Rough figures, taken from calculations and perturbed at random

We ran approximate HSE06 hybrid DFT on a pair made of Al-site Zn and Al-site Si in 2H-AlN and found that its E_bind for Si_{Al}• + Zn_{Al}′ → (Si_{Al}-Zn_{Al})× (> 0 is attractive) is 0.46 eV.
We ran approximate HSE06 hybrid DFT on a pair made of interstitial H and a missing Al atom in rhombohedral LaAlO₃ and found that its E_bind for n-type limit, E_F = E_c (> 0 is attractive) is 0.11 eV.
We ran approximate HSE06 hybrid DFT on a pair made of Hf-site W and Hf-site Sr in baddeleyite-type HfO₂ and found that its E_bind for E_F = E_v + E_g/2 (> 0 is attractive) is 1.45 eV.
When a pair made of O-site N and O-site N in O4 Si1 Zr1 [I4₁/amd] is calculated with approximate HSE06 hybrid DFT, the E_bind for N_{O}× + N_{O}• → (N_{O}-N_{O})• (> 0 is attractive) is 2.49 eV.
When a pair made of Hf-site Ta and Hf-site Sr in ordered Hf₀.₅Zr₀.₅O₂ [Pc] (ordered alloy) is calculated with approximate HSE06 hybrid DFT, the E_bind for neutral pair from neutral constituents (> 0 is attractive) is 3.87 eV.
We ran approximate HSE06 hybrid DFT on a pair made of a substitutional P dopant and a substitutional Al dopant in diamond (C) and found that its E_bind for n-type limit, E_F = E_c (> 0 is attractive) is -1.35 eV.
When a pair made of interstitial H and P-site O in zincblende InP is calculated with approximate HSE06 hybrid DFT (remark: O_P–H_i(0) has rearranged away from the named sites), the E_bind for O_{P}× + Hᵢ• + e⁻ → (O_{P}-Hᵢ)× (> 0 is attractive) is 1.87 eV.
When La on Hf's site next to Ti on Hf's site in HfSiO4 [I41/amd] is calculated with approximate HSE06 hybrid DFT, the E_bind for n-type limit, E_F = E_c (> 0 is attractive) is -0.59 eV.
When a pair made of Si-site Ga and Si-site Al in alpha-quartz SiO₂ is calculated with approximate HSE06 hybrid DFT, the E_bind for neutral pair from neutral constituents (> 0 is attractive) is 0.19 eV.
We ran approximate HSE06 hybrid DFT on a pair made of interstitial F and In-site Mg in bixbyite In₂O₃ (remark: Mg_In–F_i(0) can rearrange into a lower defect; Mg_In–F_i can rearrange into a lower defect; F_i can rearrange into a lower defect) and found that its E_bind for neutral pair from neutral constituents (> 0 is attractive) is 0.52 eV.
When La on Al's site next to a vacancy of O in alpha-Al2O3 [R-3c] is calculated with approximate HSE06 hybrid DFT (remark: a lower state of La_Al–v_O(+3) may be missing), the E_bind for La_{Al}• + V_{O}•• → (La_{Al}-V_{O})••• (> 0 is attractive) is 2.33 eV.
When a pair made of Zr-site Nb and O-site N in monoclinic ZrO₂ is calculated with approximate HSE06 hybrid DFT, the E_bind for N_{O}′ + Nb_{Zr}• → (N_{O}-Nb_{Zr})× (> 0 is attractive) is 0.63 eV.
When a pair made of N-site P and Ga-site Mn in wurtzite GaN [P6₃mc] is calculated with approximate HSE06 hybrid DFT, the E_bind for Mn_{Ga}•• + P_{N}× → (Mn_{Ga}-P_{N})•• (> 0 is attractive) is 0.92 eV.
We ran approximate HSE06 hybrid DFT on a pair made of a missing P atom and P-site N in zincblende GaP (remark: N_P–v_P can rearrange into a lower defect; v_P can rearrange into a lower defect) and found that its E_bind for N_{P}× + V_{P}• → (N_{P}-V_{P})• (> 0 is attractive) is -0.15 eV.
We ran approximate HSE06 hybrid DFT on a pair made of As-site Te and Ga-site Cu in zincblende GaAs and found that its E_bind for neutral pair from neutral constituents (> 0 is attractive) is 1.87 eV.
When a vacancy of B next to a vacancy of N in BN [F-43m] is calculated with approximate HSE06 hybrid DFT (remark: v_N can rearrange into a lower defect), the E_bind for p-type limit, E_F = E_v (> 0 is attractive) is 2.35 eV.